Estimates from a network trained on simulations for known or invented materials.

tetragonal ZnSnP2 (#122), C_P center
functional: ML-DFT-HSE06
remark: further charges may be stable
(0/−) defect level above the top of the valence band: 0.03 eV

Si0.09375Ge0.90625/Ge0.9375Sn0.0625 heterostructure, (001) orientation, at the in-plane lattice constant of GaAs
functional: ML-HSE06 + SOC
remark: this method failed a lab check
conduction band offset (Ge0.9375Sn0.0625 relative to Si0.09375Ge0.90625): -0.08 eV

GeAu2 (P-3m1), (0001) surface
functional: ML-DFT-r2SCAN
surface energy per unit area: 0.59 J m-2

Sr2Cl3F13 (P-1), (010) surface
functional: ML-DFT-r2SCAN
valence band maximum below the vacuum level: 8.37 eV

monoclinic BaGa2As2 (#14), Se_As center, in the growth that favours it most
functional: ML-r2SCAN+rVV10 with HSE06 band edges
remark: further charges may be stable
formation energy with the Fermi level at midgap: 1.24 eV

fcc Al, single gallium impurity atom
functional: ML-DFT-r2SCAN
enthalpy of solution from the pure element: 0.30 eV

tetragonal Ba12Lu4SbIr3O24 (#82)
functional: ML-DFT-r2SCAN
electron band mass: 2.72 m₀

Sr0.5Pb0.5ZrO3/K0.5Ag0.5TaO3 on BaSn0.5Ti0.5O3(001)
functional: an ML model of a dielectric-dependent hybrid + SOC
remark: this method failed a lab check
valence band offset (Sr0.5Pb0.5ZrO3 relative to K0.5Ag0.5TaO3): 0.74 eV

RuAl(110) on YAlO3(100) (orthorhombic perovskite structure)
functional: ML-r2SCAN+rVV10
remark: this method failed a lab check
ideal work of separation: 1.56 J m-2

orthorhombic Sr3Y2Al12Si2Au (#44)
functional: ML-DFT-r2SCAN
estimated electronic band gap: 0.00 eV

hexagonal LaCuP(10-12) surface (#194)
functional: ML-r2SCAN+rVV10
WF: 3.01 eV

cubic Rh4In(111) surface (#198)
functional: ML-DFT-r2SCAN
surface energy per unit area: 1.86 J m-2